ML estimates for known or invented materials:

| Formula | Space group | Theory | Result |
|---|---|---|---|
| Ba1 F6 Sr1 Zn1 | P-31c | ML-r2SCAN | ionic permittivity 7.0 |
| As7 Cs2 Na1 | R3m | ML-r2SCAN+rVV10 | net magnetic moment 0.000 μB per atom |